Estimates from a network trained on simulations (not calculations):

1. monoclinic LaPtZn2 (C2/c): ML-r²SCAN volume-normalised absorption cross-section of a small spherical particle in water over 400–700 nm 17.0 μm²/μm³
2. tetragonal Nb2Pd9Au (P4/mmm): ML-r²SCAN interband imaginary permittivity ε″ at 1 eV 40.9
3. C14H22Cl4P4 (P-1): ML-r²SCAN + spin-orbit coupling conduction band spin-splitting energy 0.0 meV
4. tetragonal TcAgTi2O8 (I-4), temperature: 300 K: ML-r²SCAN heat-carrier mean free path (median) 3.09 nm
5. rhombohedral MgZnS2 (R3m): ML-r²SCAN 13 component of the elastic stiffness tensor in Voigt notation 42 GPa
6. TiN(001)–Hf-terminated orthorhombic perovskite-type SrHfO3(010) interface: ML-r²SCAN+rVV10 (remark: this method failed a lab check) adhesion energy Wad (capped at twice the metal's surface energy) 1.68 J/m²
7. Cs6CaAu2CO12 (P21/c): ML-r²SCAN 11 component of the elastic stiffness tensor in Voigt notation 49 GPa
8. triclinic Sr2C2I (P-1): ML-r²SCAN 13 component of the elastic stiffness tensor in Voigt notation 25 GPa